Y-Co-Sn compound Y2CoSn2 in #12 by ML-PBEsol → shear modulus of elasticity 45.5 GPa
Rh2TeO6 in #136 by ML-r2SCAN+U → shear modulus of elasticity 92 GPa
Co-Al compound Co2Al in #123 by ML-r²SCAN → shear modulus of elasticity 106 GPa
KHCl2 in #140 by ML-r2SCAN+rVV10 → shear modulus of elasticity 10.1 GPa
calcium chromium sulfide CaCr2S4 in #62 by ML-r2SCAN+rVV10 → shear modulus of elasticity 52 GPa
Ni2SiBi2 in #65 by ML-r2SCAN+rVV10 → shear modulus of elasticity 21.9 GPa
Co-Zn-Ga compound CoZn3Ga in #166 by ML-r²SCAN → shear modulus of elasticity 57 GPa
Zr-Sc-Zn-Rh compound Zr5Sc20Zn3Rh2 in #71 by ML-r²SCAN → shear modulus of elasticity 39.4 GPa
Na-Mg-Pb compound Na2MgPb in #47 by ML-r²SCAN → shear modulus of elasticity 14.5 GPa
Sr-Pb compound Sr2Pb in #189 by ML-r²SCAN → shear modulus of elasticity 17.2 GPa
HfGeF4Cl2 in #1 by ML-r²SCAN → shear modulus of elasticity 9.0 GPa
Zr-Ti-Ga-Fe compound Zr2Ti8Ga5Fe5 in #7 by ML-r²SCAN → shear modulus of elasticity 62 GPa
calcium indium arsenide CaIn2As2 in #166 by ML-r2SCAN+rVV10 → shear modulus of elasticity 34.5 GPa
titanium nickel germanide Ti2NiGe2 in #72 by ML-r²SCAN → shear modulus of elasticity 74 GPa
Zr4Ge2TeSe in #194 by ML-PBEsol → shear modulus of elasticity 64 GPa
calcium titanium nitride CaTi27N19 in #123 by ML-r²SCAN → shear modulus of elasticity 119 GPa
C8H20N2O10 in Fmmm by ML-r2SCAN+rVV10 → shear modulus of elasticity 9.7 GPa
CdAgAsO4 in #43 by ML-r²SCAN → shear modulus of elasticity 22.9 GPa
ZrTc3Ge in Cmcm by ML-r²SCAN → shear modulus of elasticity 78 GPa
Hf2Y8N7O in #63 by ML-r2SCAN+rVV10 → shear modulus of elasticity 111 GPa
CsAuF4 (cesium tetrafluoroaurate) in #15 by ML-r²SCAN → shear modulus of elasticity 6.9 GPa
La16Si11ReO48 in #148 by ML-r2SCAN+U → shear modulus of elasticity 54 GPa
Ta33Co4Mo11 in C2/m by ML-r²SCAN → shear modulus of elasticity 88 GPa
Ba23SrBi15O60(NO4) in R3m by ML-r²SCAN → shear modulus of elasticity 28.7 GPa
Ti2MoCo in P4/mmm by ML-r²SCAN → shear modulus of elasticity 59 GPa
Sr6Bi2PN in P21/c by ML-r2SCAN+rVV10 → shear modulus of elasticity 23.2 GPa
scandium aluminum germanide ScAl2Ge in #139 by ML-r2SCAN+rVV10 → shear modulus of elasticity 71 GPa
YCdTe3 in P21/m by ML-r2SCAN+rVV10 → shear modulus of elasticity 11.2 GPa
Ta2MoIr in P4/mmm by ML-r²SCAN → shear modulus of elasticity 100 GPa
cesium manganese oxide Cs4MnO3 in #2 by ML-r2SCAN+U+rVV10 → shear modulus of elasticity 8.6 GPa
titanium tantalum aluminum carbide TiTaAlC in #187 by ML-r²SCAN → shear modulus of elasticity 131 GPa
CaSr3Si4O12 in #5 by ML-r²SCAN → shear modulus of elasticity 45.0 GPa